Machine-learning estimates for materials that may not exist (not first-principles results)

We ran ML-r²SCAN on Sr6Ca4Ga25Ni5 in P3m1 and found that its spectral width of the indefinite-permittivity range is 0.000 eV.
We ran ML-r²SCAN on La7MgGa4Pt18Rh2 in C2 and found that its spectral width of the indefinite-permittivity range is 0.000 eV.
We ran ML-r²SCAN on Sc2Ir2InSn3 in Cm and found that its spectral width of the indefinite-permittivity range is 0.000 eV.
We ran ML-r2SCAN+rVV10 on SrUCdSb2As2 in P31m and found that its spectral width of the indefinite-permittivity range is 0.001 eV.
When Y5Al4 in C2/m is calculated with ML-r²SCAN, the spectral width of the indefinite-permittivity range is 0.000 eV.
We ran ML-r²SCAN on Mn5Ge in Cmmm and found that its spectral width of the indefinite-permittivity range is 0.000 eV.
We ran ML-r²SCAN on Sc6NiCu5 in Cmmm and found that its spectral width of the indefinite-permittivity range is 0.000 eV.
When Hg5Ga6Co in Immm is calculated with ML-r²SCAN, the spectral width of the indefinite-permittivity range is 0.000 eV.